Estimates for ideal, clean interfaces

ML-r2SCAN+rVV10 run on CoSi (100)/NaScO₂ (10-14) (remark: this method failed a lab check: work of separation) finished: work of separation = 1.3 J/m²
ML-r2SCAN+rVV10 run on Ni₃C (11-23)/SnSe₂ (0001) (remark: this method failed a lab check: work of separation) finished: work of separation = 1.9 J/m²
ML-r2SCAN+rVV10 run on NbGa₃ (112)/Nb₂GaC (0001) finished: work of separation = 4.2 J/m²
ML-r2SCAN+rVV10 run on Ni₃C (01-12)/Ta (110) finished: work of separation = 4.9 J/m²
ML-r2SCAN+rVV10 run on K(110) on Al2O3(01−12) (corundum structure) (remark: this method failed a lab check: a work of adhesion's change between two substrates) finished: work of separation = 0.5 J/m²
ML-r2SCAN+rVV10 run on LiZn (110)/B₆As (01-12) (remark: this method failed a lab check: work of separation) finished: work of separation = 2.3 J/m²
ML-r2SCAN+rVV10 run on TiSi₂ (010) [Fddd]/Ge₄As₂Te₇ (0001) (remark: this method failed a lab check: work of separation) finished: work of separation = 1 J/m²
ML-r2SCAN+rVV10 run on Pa-3 RuS2(100) on Pm-3m KZnF3(100) finished: work of separation = 0.8 J/m²